Task: estimate the ML-r2SCAN result for non-crystalline TiO2–ZrO2–Nb2O5–Bi2O3 (59.9 mol% TiO2, 27.1 mol% ZrO2, 7.3 mol% Nb2O5, 5.6 mol% Bi2O3) (remark: a learned potential made the glass).
Answer: εs 28

Q: What does ML-r2SCAN give for non-crystalline Zr0.98P0.02O1.56N0.3 (remark: a learned potential made the glass)?
A: The εs is 26.

Q: What does ML-r2SCAN give for non-crystalline Ge17Si43Se40 (at.%) (remark: a learned potential made the glass)?
A: The εs is 11.

Task: estimate the ML-r2SCAN result for non-crystalline Zr0.83La0.17O1.54N0.25 (remark: a learned potential made the glass).
Answer: εs 26

Q: What does ML-r2SCAN give for non-crystalline Ge16Si27Te45Se12 (at.%) (remark: a learned potential made the glass)?
A: The εs is 12.

Task: estimate the ML-r2SCAN result for non-crystalline Ga29P20Te51 (at.%) (remark: a learned potential made the glass).
Answer: εs 18

Task: estimate the ML-r2SCAN result for non-crystalline Ga2O3–WO3–ZnO–In2O3 (24.8 mol% Ga2O3, 35.3 mol% WO3, 34 mol% ZnO, 5.9 mol% In2O3) (remark: a learned potential made the glass).
Answer: εs 11

Task: estimate the ML-r2SCAN result for amorphous Hf20As17Se63 (remark: a learned potential made the glass).
Answer: εs 15

Q: What does ML-r2SCAN give for amorphous Hf51P22Bi15Ca12 oxide (remark: a learned potential made the glass)?
A: The εs is 15.

Q: What does ML-r2SCAN give for non-crystalline La2O3-Al2O3 (molar ratio 79:21) (remark: a learned potential made the glass)?
A: The εs is 23.

Q: What does ML-r2SCAN give for amorphous Si86N12H2 at 2.672 g/cm³ (remark: a learned potential made the glass)?
A: The εs is 18.

Task: estimate the ML-r2SCAN result for amorphous Zn73Ga15As12 oxide (remark: a learned potential made the glass).
Answer: εs 12

Q: What does ML-r2SCAN give for non-crystalline Ba0.42Y0.31B0.17La0.1O1.07N0.15 (remark: a learned potential made the glass)?
A: The εs is 17.

Q: What does ML-r2SCAN give for non-crystalline Al2O3–Ta2O5–ZrO2 (88.5 mol% Al2O3, 3.8 mol% Ta2O5, 7.7 mol% ZrO2) (remark: a learned potential made the glass)?
A: The εs is 9.

Task: estimate the ML-r2SCAN result for non-crystalline SiO2-GeO2 (molar ratio 88:12) (remark: a learned potential made the glass).
Answer: εs 4.0

Task: estimate the ML-r2SCAN result for non-crystalline Ge97H3 (2.243 g/cm3) (remark: a learned potential made the glass).
Answer: εs 22

Task: estimate the ML-r2SCAN result for non-crystalline Bi2O3-Y2O3 (molar ratio 69:31) (remark: a learned potential made the glass).
Answer: εs 22

Q: What does ML-r2SCAN give for non-crystalline Si0.55W0.45O1.44N0.68 (remark: a learned potential made the glass)?
A: The εs is 9.

Q: What does ML-r2SCAN give for non-crystalline B2O3–BaO–ZrO2–TiO2 (34.2 mol% B2O3, 34.9 mol% BaO, 20.1 mol% ZrO2, 10.7 mol% TiO2) (remark: a learned potential made the glass)?
A: The εs is 11.

Q: What does ML-r2SCAN give for non-crystalline As16Te52S32 (at.%) (remark: a learned potential made the glass)?
A: The εs is 23.

Task: estimate the ML-r2SCAN result for non-crystalline La0.66Si0.22Sc0.12O1.29N0.21 (remark: a learned potential made the glass).
Answer: εs 22

Task: estimate the ML-r2SCAN result for non-crystalline SiO2–ZrO2–B2O3 (46.9 mol% SiO2, 41.3 mol% ZrO2, 11.7 mol% B2O3) (remark: a learned potential made the glass).
Answer: εs 8

Task: estimate the ML-r2SCAN result for non-crystalline WO3–Sc2O3–HfO2 (44.6 mol% WO3, 20.5 mol% Sc2O3, 34.9 mol% HfO2) (remark: a learned potential made the glass).
Answer: εs 15

Task: estimate the ML-r2SCAN result for non-crystalline Hf0.91Y0.09O0.53N0.95 (remark: a learned potential made the glass).
Answer: εs 25

Q: What does ML-r2SCAN give for non-crystalline Zn35Sb5Te9S51 (at.%) (remark: a learned potential made the glass)?
A: The εs is 14.

Task: estimate the ML-r2SCAN result for non-crystalline HfO2–Al2O3–SiO2–WO3 (61.7 mol% HfO2, 14.3 mol% Al2O3, 16 mol% SiO2, 8 mol% WO3) (remark: a learned potential made the glass).
Answer: εs 13

Q: What does ML-r2SCAN give for non-crystalline Ge24As52Se24 (at.%) (remark: a learned potential made the glass)?
A: The εs is 15.

Q: What does ML-r2SCAN give for non-crystalline In2O3–GeO2–ZnO (24.2 mol% In2O3, 39.8 mol% GeO2, 36 mol% ZnO) (remark: a learned potential made the glass)?
A: The εs is 13.

Q: What does ML-r2SCAN give for non-crystalline Ta2O5–GeO2 (52.7 mol% Ta2O5, 47.3 mol% GeO2) (remark: a learned potential made the glass)?
A: The εs is 14.

Task: estimate the ML-r2SCAN result for non-crystalline Ge38Sb17Se45 (at.%) (remark: a learned potential made the glass).
Answer: εs 23

Task: estimate the ML-r2SCAN result for amorphous Sb79Nb14Zn7 oxide (remark: a learned potential made the glass).
Answer: εs 17

Task: estimate the ML-r2SCAN result for amorphous Zn48Ge27Ni25 oxide (remark: a learned potential made the glass).
Answer: εs 11